Estimates, from a fitted model

compound | ML-estimated bandgap [electron volts]
Gd$_{0.75}$Sb$_{1.25}$Se$_3$, 0.78
Cu$_{1.78}$Ag$_{0.22}$ZnSnS$_4$, 1.49
As$_{0.2}$Fe$_{1.8}$SO$_2$, 1.48
CsSb$_5$Se$_8$, 1.13
CdCl1.85Br0.15, 5.61
K$_{0.8}$Rb$_{0.2}$Cu$_3$S$_2$, 1.48
Bi$_{0.46}$Sb$_{1.54}$Se$_{2.3}$Te$_{0.7}$, 0.38
SrSnSe$_2$, 1.24